Estimates, from a fitted model

compound | ML-estimated electrical resistivity [μΩ cm]
Ge2Mn4Yb | 243
IrSiZn | 64
As2BaCoFe | 123
PtRh4Si4 | 48.3
LuPtSi | 50.1
HfZnGe (Pnma) | 65
Au12La3Mg2Si6 | 49.2
Gd0.5Lu0.5As | 82